Surrogate-model predictions

| Formula | Space group | Case | Theory | Remark | Result |
|---|---|---|---|---|---|
| beta-SiC | - | Be on the Si sublattice adjacent to B substituting for Si | ML-HSE06 | - | binding energy of the pair in charge state 0 0.63 eV |
| bulk hexagonal BN | - | Be_B-Li_B pair | estimated HSE06 | - | binding energy (positive if they attract) (Be_B(-1) + Li_B(0) → Be_B–Li_B(-1)) 0.85 eV |
| monoclinic HfO2 | - | molybdenum in place of one hafnium atom next to substitutional yttrium on the hafnium sublattice | estimated HSE06 | shallow levels aren't counted | transition level for 0/-1 relative to the VBM 3.48 eV |
| 2H-WS2 | P63/mmc | zirconium replacing a tungsten atom paired with a manganese interstitial | ML-estimated HSE06 | - | binding energy (positive if they attract) (Fermi level at the conduction band's bottom) 1.11 eV |